Estimated by a model fitted to DFT

Within surrogate hybrid DFT (HSE06), migration of the Si interstitial in rhombohedral yttrium oxide fluoride (4+ charge state) is found to have a migration barrier of 2.03 eV.
Within ML-predicted hybrid DFT (HSE06), migration of the Te interstitial in α-quartz silicon(IV) oxide (2+ charge state) is found to have a migration barrier of 0.6 eV.